Estimated by a model fitted to DFT

Task: estimate the ML-predicted r²SCAN+rVV10 result for a film of P42/mnm Ti2N(111) on Pm-3m LaCd(110).
Answer: work of separation per unit area 2.5 J/m²

Q: What does ML-predicted r²SCAN+rVV10 give for a film of Pm-3m TiIr3(111) on Pnma YAlO3(110) (remark: this method failed a lab check: work of separation)?
A: The work of separation per unit area is 1.8 J/m².

Task: estimate the ML-predicted r²SCAN+rVV10 result for a film of Pnma Ir2Si(100) on Fddd TiSi2(010).
Answer: work of separation per unit area 4.3 J/m²

Task: estimate the ML-predicted r²SCAN+rVV10 result for a film of P4/mmm Sr2Nb5O9(001) on R-3m Sr2NI(0001) (remark: this method failed a lab check: work of separation).
Answer: work of separation per unit area 0.5 J/m²

Q: What does ML-predicted r²SCAN+rVV10 give for Rh(111) on top of orthorhombic perovskite-type YAlO3(010) (remark: this method failed a lab check: a work of adhesion's change between two substrates)?
A: The interface separation energy is 2.3 J/m².

Q: What does ML-predicted r²SCAN+rVV10 give for a film of P63/mcm Zr5Si3(10-10) on Fd-3m LaRu2(100)?
A: The work of separation per unit area is 3.5 J/m².

Task: estimate the ML-predicted r²SCAN+rVV10 result for a film of Fm-3m InTe(100) on Ia-3 Sc2O3(100) (remark: this method failed a lab check: work of separation).
Answer: work of separation per unit area 0.9 J/m²

Q: What does ML-predicted r²SCAN+rVV10 give for a film of R-3c Cr2O3(0001) on R-3c InF3(0001)?
A: The work of separation per unit area is 1.3 J/m².

Task: estimate the ML-predicted r²SCAN+rVV10 result for a film of I4/mmm MoSi2(101) on Fm-3m SrS(100) (remark: this method failed a lab check: work of separation).
Answer: work of separation per unit area 0.9 J/m²

Task: estimate the ML-predicted r²SCAN+rVV10 result for a film of I4/mmm TiAl3(101) on R-3m Pt3Te4(0001).
Answer: work of separation per unit area 1.5 J/m²

Task: estimate the ML-predicted r²SCAN+rVV10 result for I4/mcm W2B(001) on Fm-3m AgBr(100) (remark: this method failed a lab check: work of separation).
Answer: work of separation per unit area 1.9 J/m²

Q: What does ML-predicted r²SCAN+rVV10 give for a film of Pnnm Pd2B(101) on Pm-3m FeNi3(111)?
A: The work of separation per unit area is 3.7 J/m².